Q: What does ML-r2SCAN give for La6YAg5 [Cmmm]?
A: The plasma energy is 3.05 eV.

Task: estimate the ML-r2SCAN result for GeCd2 [P6/mmm].
Answer: plasma energy 6.75 eV

Task: estimate the ML-r2SCAN result for Ba2AuZn5 [Cmcm, orthorhombic].
Answer: plasma energy 3.05 eV

Q: What does ML-r2SCAN give for Ti2ReIn [Fm-3m, cubic]?
A: The plasma energy is 2.53 eV.

Q: What does ML-r2SCAN give for PtAuZn [P2/m, monoclinic]?
A: The plasma energy is 6.84 eV.

Task: estimate the ML-r2SCAN result for Ir8Ni [I4/mmm, tetragonal].
Answer: plasma energy 5.86 eV

Q: What does ML-r2SCAN give for Mg2AlGa9SnPt4 [P2, monoclinic]?
A: The plasma energy is 4.02 eV.

Q: What does ML-r2SCAN give for Sc2Ta3C4 [R-3m, rhombohedral]?
A: The plasma energy is 3.33 eV.

Q: What does ML-r2SCAN give for Sc2CuNi3 [P4mm, tetragonal]?
A: The plasma energy is 4.21 eV.

Q: What does ML-r2SCAN give for MgIr2Ge [R3, rhombohedral]?
A: The plasma energy is 1.81 eV.

Task: estimate the ML-r2SCAN result for Ag9In2Bi [P4/mmm, tetragonal].
Answer: plasma energy 6.48 eV

Q: What does ML-r2SCAN give for MnNi4Zn3 [P4/mmm, tetragonal]?
A: The plasma energy is 5.02 eV.

Task: estimate the ML-r2SCAN result for Pd6In3Ga2 [Imma, orthorhombic].
Answer: plasma energy 4.83 eV

Task: estimate the ML-r2SCAN result for MgTaAg2 [P4/mmm].
Answer: plasma energy 5.95 eV

Q: What does ML-r2SCAN give for NbMoGe4 [C2/m, monoclinic]?
A: The plasma energy is 4.12 eV.

Task: estimate the ML-r2SCAN, from the Fermi surface result for RaY4Ge3 [P3m1].
Answer: mean plasma energy ħω_p 1.52 eV